(0001) Ag3Bi3TiS8 surface (R-3m), from the bulk band edges by ML-DFT (r2SCAN) → ionization energy 4.54 eV
Cu2SiSe2Bi (Cmc21), (110) surface, from the bulk band edges by ML-hybrid DFT (HSE06) → ionization energy 5.06 eV
Ca2SnS4 (Ama2), (110) surface, from the bulk band edges by ML-hybrid DFT (HSE06) → ionization energy 7.16 eV
(10-12) Ca2SrO3 surface (P-3m1), from the bulk band edges by ML-DFT (r2SCAN) → ionization energy 4.19 eV
(100) CaZnO2 surface (Pmc2_1), from the bulk band edges by ML-DFT (r2SCAN) → ionization energy 4.74 eV
(100) V2Te5 surface (C2/m), from the bulk band edges by ML-hybrid DFT (HSE06) → ionization energy 5.10 eV
(001) ordered Mg0.5Hg0.5Se surface (P-4m2), from the bulk band edges by ML-hybrid DFT (HSE06) → ionization energy 6.21 eV
(10-1) C6H6CuN8O4 surface (P2_1/c), from the bulk band edges by ML-hybrid DFT (HSE06) → ionization energy 7.47 eV
(111) Pb2CoTaO6 surface (Fm-3m), from the bulk band edges by ML-DFT (r2SCAN) → ionization energy 5.08 eV
(10-17) LaIn(BO3)2 surface (R-3), from the bulk band edges by ML-hybrid DFT (HSE06) → ionization energy 7.54 eV
(100) InRuO4 surface (P2_12_12), from the bulk band edges by ML-r²SCAN+U → ionization energy 6.59 eV
(10-14) Al2GeTe surface (R-3m), from the bulk band edges by ML-hybrid DFT (HSE06) → ionization energy 5.04 eV
(10-10) Ga2BP3O12 surface (P6_3/m), from the bulk band edges by ML-hybrid DFT (HSE06) → ionization energy 10.60 eV
(10-1) PdTeO3 surface (C2/m), from the bulk band edges by ML-hybrid DFT (HSE06) → ionization energy 5.69 eV
(310) AsSe2 surface (C2/m), from the bulk band edges by ML-r²SCAN+rVV10 → ionization energy 5.22 eV
(101) MgAl2SnAs4 surface (I-42m), from the bulk band edges by ML-hybrid DFT (HSE06) → ionization energy 5.38 eV